Predictions of a model fitted to DFT for real and hypothetical materials.

InNb$_{4}$C$_{2}$N (No. 187), $\mathrm{V_{N}}^{0}$ center, N-rich growth conditions | ML-r2SCAN meta-GGA | formation enthalpy: 2.43 eV
cubic Cu$_{3}$TaS$_{4}$(110) on a rhombohedral RbSmO$_{2}$(10$\bar{1}$4) substrate | ML-r2SCAN+rVV10 (remark: this method failed a lab check) | work of interfacial separation: 0.85 J m⁻²
Ni$_{6}$ScAs$_{4}$ (No. 67) | ML-r2SCAN meta-GGA | intraband plasma frequency: 2.82 eV
Nb$_{2}$NiMg$_{3}$O$_{9}$ (No. 165) | ML-HSE06 hybrid DFT | predicted VBM–CBM gap: 4.63 eV
C$_{17}$H$_{14}$O$_{2}$ (No. 9), $\mathrm{Al_{H}}$ center | ML-r2SCAN with HSE06 band edges (remark: further charges may be stable) | (+/0) CTL above the VBM: 1.31 eV
amorphous In20Te15Se65 | ML-r2SCAN with HSE06's shift (remark: a learned potential made the glass; this method failed a lab check) | predicted Tauc bandgap E$_{g}$: 1.09 eV
Ti$_{2}$La$_{2}$O$_{7}$ (No. 2), $\mathrm{V_{O}}^{0}$ center, O-rich growth conditions | ML-r2SCAN meta-GGA | formation enthalpy: 5.90 eV
Hf$_{6}$N$_{7}$ (No. 148), (3$\bar{2}$$\bar{1}$2)-oriented surface | ML-DFT (PBEsol) | WF: 2.60 eV
film of Pt$_{3}$Ba on a-Al$_{2}$O$_{3}$ | ML-r2SCAN meta-GGA (remark: a learned potential made the glass; this method failed a lab check) | effective workfunction Φ$_{eff}$: 3.65 eV
Zr$_{2}$CaSrO$_{6}$ (No. 26) | ML-r2SCAN meta-GGA | effective mass of electrons: 0.86 m_e
Ti11Sb2AsC7 (Pm) | ML-r2SCAN meta-GGA | bulk modulus B$_{0}$: 171 GPa
In0.875Ga0.125As/In0.25Al0.75As on In0.25Ga0.75As(001) | ML-HSE06+SOC (remark: this method failed a lab check) | barrier height for electrons going from In$_{0.875}$Ga$_{0.125}$As to In$_{0.25}$Al$_{0.75}$As: 0.97 eV